Machine-learning estimates, not calculations

{"formula": "wurtzite AlN", "sg": "P63mc", "case": "Cr_i defect as a nearest neighbour of Si at a site normally held by Al", "xc": "ML-estimated HSE06", "remark": "shallow levels aren't counted", "+3/+2 level below the conduction band minimum [eV]": 4.38}
{"formula": "monoclinic HfO2", "case": "B_Hf-Ti_Hf pair", "xc": "ML-HSE06", "remark": "shallow levels aren't counted", "charge transition level (+2/+1) below the conduction band minimum [eV]": 5.39}
{"formula": "rock-salt MgO", "case": "C on O's site next to interstitial Cu", "xc": "estimated HSE06", "remark": "shallow levels aren't counted", "+6/+5 level below the conduction band minimum [eV]": 5.81}
{"formula": "rutile SnO2", "sg": "P42/mnm", "case": "missing oxygen atom beside a carbon atom occupying an oxygen site", "xc": "ML-HSE06", "remark": "shallow levels aren't counted", "+1/0 level below the conduction band minimum [eV]": 0.24}
{"formula": "alpha-Al2O3", "sg": "R-3c", "case": "nearest-neighbor pair of a P atom occupying an O site and Mg in place of one Al atom", "xc": "ML-predicted HSE06", "remark": "shallow levels aren't counted", "charge transition level (-1/-2) below the conduction band minimum [eV]": 3.8}
{"formula": "β-Ga2O3", "case": "first-neighbour pair formed by substitutional C on the O site and the Co interstitial", "xc": "surrogate HSE06", "remark": "shallow levels aren't counted", "0/-1 transition level relative to the CBM (downward) [eV]": 0.45}
{"formula": "wurtzite GaN", "case": "complex of Cd substituting for Ga and Cu substituting for Ga", "xc": "surrogate HSE06", "remark": "shallow levels aren't counted", "E_C − ε(0/-1) [eV]": 2.54}
{"formula": "Hf0.5Zr0.5O2 in hafnia's polar orthorhombic form, with Hf and Zr in alternate (001) planes", "case": "C on O's site next to Sr on Hf's site", "xc": "ML-HSE06", "remark": "shallow levels aren't counted", "transition level below conduction band (+2/0) [eV]": 2.4}
{"formula": "hexagonal BN", "case": "Li_i interstitial beside niobium in place of one boron atom", "xc": "surrogate HSE06", "remark": "shallow levels aren't counted", "charge transition level (+2/+1) below the conduction band minimum [eV]": 3.97}
{"formula": "2H-WS2", "sg": "P63/mmc", "case": "Al_W-Cd_W complex", "xc": "ML-estimated HSE06", "remark": "shallow levels aren't counted", "depth of the -2/-3 level below the CBM [eV]": 0.63}
{"formula": "wurtzite ZnO", "case": "1NN complex of the Nb_Zn substitutional defect with the S-on-O substitution", "xc": "surrogate HSE06", "remark": "shallow levels aren't counted", "transition level below conduction band (+3/+2) [eV]": 1.07}
{"formula": "tetragonal SrTiO3", "sg": "I4/mcm", "case": "1NN complex of Cd substituting for Sr with an extra Co atom between lattice sites", "xc": "ML-predicted HSE06", "remark": "shallow levels aren't counted", "E_C − ε(+1/0) [eV]": 0.07}